Machine-learning estimates, not calculations

Within ML-estimated HSE06, Ba_Si-Y_Si in β-silicon nitride is found to have a binding energy (positive if they attract) (Ba_Si(+1) + Y_Si(+1) → Ba_Si–Y_Si(+2)) of 1.33 eV.
Within ML-predicted HSE06, Si on Al's site next to interstitial Cu in α-Al2O3 (space group R-3c) is found to have a binding energy (positive if they attract) (Fermi level at the valence band's top) of -1.03 eV.
Sn_Ga-N_i in IGZO (space group P2/m, monoclinic) (an ordered alloy) was studied in ML-HSE06, where its binding energy (positive if they attract) (Sn_Ga(+1) + N_i(-1) → Sn_Ga–N_i(0)) equals 0.66 eV.
Sr_Sc-K_i in bixbyite scandium oxide was studied in ML-predicted HSE06, where its binding energy (positive if they attract) (Sr_Sc(-1) + K_i(+1) → Sr_Sc–K_i(0)) equals 0.35 eV.
Within ML-estimated HSE06, La on Hf's site next to a vacancy of Hf in HfO2 (space group Pca21) is found to have a binding energy (positive if they attract) (La_Hf(0) + v_Hf(0) → La_Hf–v_Hf(0)) of 1.28 eV.
P_Si-Sn_C in 3C-silicon carbide (space group F-43m, cubic) was studied in ML-estimated HSE06, where its binding energy (positive if they attract) (Fermi level at the valence band's top) equals -0.24 eV.
Mg_Al-Se_N in wurtzite aluminum nitride (space group P6_3mc, hexagonal) was studied in surrogate HSE06, where its binding energy (positive if they attract) (Mg_Al(0) + Se_N(+3) → Mg_Al–Se_N(+3)) equals 1.84 eV.
Within surrogate HSE06, La_Ga-Co_i in alpha-gallium nitride is found to have a binding energy (positive if they attract) (La_Ga(+1) + Co_i(+2) → La_Ga–Co_i(+3)) of 0.17 eV.